crystal & space group & system & method & remark & result \\
\hline
ordered Mg₀.₇₅Zn₀.₂₅Te & P4̄3m & Li_Zn, at the chemical potential limit most favorable to the defect & ML-r2SCAN+rVV10 with HSE06 band edges & further charges may be stable & formation energy with Fermi level in mid gap 0.1 eV \\
BaMg₂P₂(0001) deposited on tetragonal GeO₂(100) & - & - & ML-r2SCAN+rVV10 & this method failed a lab check & work of separation 0.8 J/m² \\
(101̄) Hg₅ZnS₆ surface & C2 & - & ML-DFT-r2SCAN & - & surface energy 0.2 J/m2 \\
amorphous Ti₂₀.₈Nb₈.₃Ge₂.₉O₆₈.₁ & - & - & ML-r2SCAN+rVV10 & a learned potential made the glass & Young's modulus 101 GPa \\
Si0.65625Ge0.28125Sn0.0625/Si0.8125Ge0.1875 on Si(001) & - & - & ML-HSE06 + spin-orbit coupling & this method failed a lab check & hole barrier from the first layer into the second 0.3 eV \\
BaO(100)/LiTaO₃(112̄0) interface & - & - & ML-r2SCAN+rVV10 with HSE06 band edges & - & valence offset (film less substrate) 2.7 eV \\
copper indium oxide & R3̄m & Br_O & ML-r2SCAN with HSE06 band edges & further charges may be stable & transition level above valence band (0/-1) 1.8 eV \\
α-Ga₂O₃(0001) covered by Au₃Cu & - & - & ML-DFT-r2SCAN & - & interface energy 1.3 J/m² \\
amorphous arsenic-sulfur (29 at.% As and 71 at.% S) & - & - & an ML model of a learned potential & - & density 2.7 g/cm³ \\
hexagonal MoTe₂(0001)/Nb₂O₅(100) interface & - & - & ML-r2SCAN+rVV10 with HSE06 band edges & - & valence offset (film less substrate) 3.3 eV \\
(001) MoRu₂ surface & Pnma & - & ML-DFT-r2SCAN & - & work function 4.6 eV \\
NaI(110)/SiC(110) [F4̄3m] interface & - & - & ML-r2SCAN+rVV10 with HSE06 band edges & - & valence offset (film less substrate) -0.9 eV \\
Bi(0001)–polar orthorhombic hafnia-structured ZrO₂(110) interface & - & - & ML-r2SCAN+rVV10 with HSE06 band edges & - & electron barrier 2.6 eV \\
Sc₃Zn₂Ga₃Pt₃O₁₇ & P4₃32 & - & ML-DFT-r2SCAN & - & hole mass 5 m_e \\
amorphous Mo54P26Al16Mg4 & - & - & ML-DFT-r2SCAN & a learned potential made the glass & formation energy -0.2 eV/atom \\
(101̄0) K₂Sr₂Si₂O₇ surface & P3̄1m & - & ML-DFT-r2SCAN & - & ionization energy 3.6 eV \\